Within ML-r²SCAN+U, the Ti_Sr + Sr_Ti antisite pair in Sr2TiO4 (#139) (charge: 0) is found to have an energy to exchange two nearby atoms of 5.40 eV.
BaNiGa6 (P4/mmm) was studied in ML-r²SCAN, where its predicted band gap equals 0.00 eV.
ScTl3HgGe2Cl12 (P21) was studied in ML-r²SCAN+rVV10, where its hole mass equals 1.80 m_e.
Within ML-DD-RSH-CAM, Se_{Zn} in Cd2ZnSe3 (#44) (remark: further charges may be stable) is found to have a transition level above valence band (0/-1) of 1.94 eV.
Within ML-r²SCAN+U, CuPdPt2O7 (#2) (remark: without LO-TO splitting) is found to have a highest zone-center phonon frequency of 684 cm⁻¹.
cubic GaSb(110)/rhombohedral Al4C3(0001) was studied in ML-r²SCAN+rVV10 with HSE06 band edges, where its valence offset (film less substrate) equals 0.63 eV.
Within an ML model of a learned potential, glassy Si0.82Ti0.09Mg0.09O1.098N0.541 is found to have a density of 2.67 g/cm³.
a CaAu3Ge2(101) slab (#62) was studied in ML-r²SCAN, where its work function equals 3.97 eV.